Machine-learning estimates, not calculations

Within ML-predicted r2SCAN+rVV10, rhombohedral NiS (11-20)/WC-type MoP (10-11) is found to have a work of separation of 2.57 J/m².
Ag (001) in contact with GaN (10−10) was studied in ML-predicted r2SCAN+rVV10 (remark: this method failed its lab check), where its work of separation equals 1.37 J/m².